{"formula": "PbTiO3 (100) [P4mm] with a LiZnP (110) [F-43m] overlayer", "xc": "ML-r2SCAN+rVV10", "remark": "this method failed a lab check", "work of separation per unit area [J/m²]": 1.03}